Predictions of a model fitted to DFT for real and hypothetical materials:

[ML-r²SCAN] intermetallic VRh5Zn4(111) surface in No. 123: WF = 4.56 eV
[ML-r2SCAN+rVV10] Tb5TiZn3Te3Se5 in No. 160 (remark: 4f levels left out): predicted bandgap energy = 0.00 eV
[ML-r²SCAN] intermetallic Ca2LaRh(001) surface in No. 62: WF = 2.66 eV
[ML-r2SCAN+rVV10] Bi3NF6 in Pbcm, (120) surface, from the bulk band edges: VBM depth below vacuum = 6.25 eV
[ML-r²SCAN] yttrium antimonide (Y4Sb3) in No. 166: shear modulus of elasticity = 32.4 GPa
[ML-r²SCAN] cesium thallium aluminum antimonide (Cs6TlAlSb4) in No. 2, (101) face: VBM depth below vacuum = 2.47 eV
[ML-r2SCAN+rVV10] Zn–In–Ga–O glass (30.9 at.% Zn, 13.9 at.% In, 1.4 at.% Ga and 53.8 at.% O) (remark: a learned potential made the glass): formation energy E_f = -1.62 eV atom⁻¹
[ML-r²SCAN] amorphous Si66P23Co11 oxide (remark: a learned potential made the glass): static relative permittivity = 4.46
[ML-r²SCAN] amorphous La63Se37 oxynitride with 27% N (remark: a learned potential made the glass): energy of formation = -2.43 eV atom⁻¹
[ML-r2SCAN+rVV10] Si–Al–Y–O–N glass (23 at.% Si, 9 at.% Al, 7 at.% Y, 42.7 at.% O and 18.3 at.% N) (remark: a learned potential made the glass): elastic modulus (E) = 129 GPa
[an ML model of a dielectric-dependent hybrid+SOC] K0.5Na0.5Ta0.75Sb0.25O3/PbTiO3 on NdGaO3(001) (remark: this method failed a lab check): VBM of K0.5Na0.5Ta0.75Sb0.25O3 relative to PbTiO3 = -1.76 eV
[ML-r²SCAN] intermetallic Zr2RhAu3Al2 in No. 156: bulk elastic modulus = 155 GPa
[ML-r²SCAN] CuZr/a-Al2O3 interface (remark: a learned potential made the glass; this method failed a lab check): eWF = 3.73 eV
[ML-r²SCAN] intermetallic TaRh3 in No. 221, rhodium–tantalum anti-site defect pair, charge: 0: total energy change on exchanging the positions of two nearby atoms = 3.22 eV
[ML-BEEF-vdW, on RPBE's structures] tantalum manganese boride (TaMnB3) in No. 63, (010) face: H adsorption energy (BEEF-vdW) = -0.01 eV
[ML-HSE06+SOC] AlAs0.625Sb0.375/AlSb heterojunction, (001) orientation, at the in-plane lattice constant of AlAs0.5Sb0.5 (remark: this method failed a lab check): CBM of AlSb relative to AlAs0.625Sb0.375 = 0.12 eV